# Surrogate-model predictions for possibly hypothetical materials

Calculations on SnZrGe₂ (space group Pmc2₁) with ML-DFT (r2SCAN) yield an elastic constant (C13) of 58 GPa.
Calculations on Ti₄PdBi₂ (space group I4/mcm) with ML-DFT (r2SCAN) yield an elastic constant (C13) of 52 GPa.
With ML-DFT (r2SCAN), we obtain for Sr₄AgSi₃ (space group Pmm2) an elastic constant (C13) of 24 GPa.
Calculations on Ba₅Mg₆Mn₁₀P₃ (space group R3̄m) with ML-DFT (r2SCAN) yield an elastic constant (C13) of 20 GPa.
With ML-r²SCAN+rVV10, we obtain for Sr₂SnSe₃F₂ (space group Pnma) an elastic constant (C13) of 30 GPa.
Calculations on BaRhPtSn₂ (space group P4/nmm) with ML-DFT (r2SCAN) yield an elastic constant (C13) of 73 GPa.
Calculations on LaV₃ (space group Cmcm) with ML-DFT (r2SCAN) yield an elastic constant (C13) of 46 GPa.
Calculations on Tm₄Au₂In₅ (space group P2/m) with ML-DFT (r2SCAN) yield an elastic constant (C13) of 55 GPa.
With ML-DFT (r2SCAN), we obtain for LiN₃ (space group C2/m) an elastic constant (C13) of 15 GPa.
With ML-DFT (r2SCAN), we obtain for W2NiRh (space group P4/mmm) an elastic constant (C13) of 210 GPa.
With ML-DFT (r2SCAN), we obtain for Rh₂CuSnGa₃ (space group Cmcm) an elastic constant (C13) of 100 GPa.
Calculations on Na₂BaMg(PO₄)₂ (space group Fmmm) with ML-DFT (r2SCAN) yield an elastic constant (C13) of 49 GPa.
Calculations on π-Mg₃FeAl₉Si₅ with ML-DFT (r2SCAN) yield an elastic constant (C13) of 49 GPa.
Calculations on Ca₂Co₃Fe₂P₄ (space group Fmmm) with ML-DFT (r2SCAN) yield an elastic constant (C13) of 60 GPa.
Calculations on Sn3Al2Ge3O12 (space group Cc) with ML-r²SCAN+U yield an elastic constant (C13) of 44 GPa.
Calculations on Na₅Hf₁₂ZnTeO₂₅ (space group P1̄) with ML-DFT (r2SCAN) yield an elastic constant (C13) of 72 GPa.
With ML-r²SCAN+rVV10, we obtain for La12GeTe3P8 (space group P-3m1) an elastic constant (C13) of 50 GPa.
Calculations on Ba₈Mg₂ScZn₁₁Pd₂ (space group Pma2) with ML-DFT (r2SCAN) yield an elastic constant (C13) of 20 GPa.
Calculations on CuNiF₄ (space group P2₁/c) with ML-r²SCAN+U yield an elastic constant (C13) of 92 GPa.
Calculations on CaNi₆SiAs₃ (space group P6̄m2) with ML-DFT (r2SCAN) yield an elastic constant (C13) of 113 GPa.
With ML-DFT (r2SCAN), we obtain for Li₇AgP₈Au₁₆S₃₂ (space group P1̄) an elastic constant (C13) of 21 GPa.
With ML-DFT (r2SCAN), we obtain for Sc₄Ru₂PdY (space group R3̄m) an elastic constant (C13) of 74 GPa.
Calculations on Fe6Sn2Pd6Ru3Rh12 (space group P63/mmc) with ML-DFT (r2SCAN) yield an elastic constant (C13) of 144 GPa.
With ML-DFT (r2SCAN), we obtain for In₄PS₃ (space group I4/mmm) an elastic constant (C13) of 50 GPa.